# ML estimates for known or invented materials

crystal, symmetry, system, functional, result
orthorhombic SrNbVO₆, Pnc2, (100) surface, ML-DFT (r2SCAN), ionization potential 7.28 eV
orthorhombic NiIrVS₄, Imma, -, ML-r2SCAN+rVV10, shear modulus 47.0 GPa
tetragonal La₂Rh₂Sn, P4/mbm, -, ML-DFT (r2SCAN), plasma frequency 3.39 eV
monoclinic Mg₄(BN₂)(CN₂)₂F, P2₁/m, -, ML-r2SCAN+rVV10, mean electron mass 0.80 electron masses
CaPdZn, Pnma, (100) surface, an ML model of the study of adsorption in HSE06+D4 (starting from r2SCAN's structures), adsorption energy of C by HSE06+D4 3.46 eV
monoclinic GeO(SeO₄), C2/c, -, ML-r2SCANh, estimated band gap 3.87 eV
orthorhombic GdPtGe, Amm2, -, ML-DFT (r2SCAN), shear modulus 55 GPa
monoclinic Cd₂MoO₄(SeO₃), P2₁, -, ML-DFT (r2SCAN), estimated band gap 3.86 eV